ML-r2SCAN predicts that Co8Cu3NiO16 (R3m) has an interband ε2 (1.5 eV) of 3.03.
ML-r2SCAN predicts that Hf2RhSc2 (P4/mbm) has an interband ε2 (5 eV) of 8.20.
ML-r²SCAN+rVV10 predicts that Rh3Se8 (R-3) has a cohesive energy with spin-orbit coupling of 3.83 eV/atom.
ML-r²SCAN+rVV10 with HSE06 band edges predicts that an O dopant on a Se site (OSe) in Ba2P2Se6 (P21/c) (at the defect's most favorable μ limit) (remark: further charges may be stable) has a formation energy with Fermi level at valence band top (charge -1) of 3.57 eV.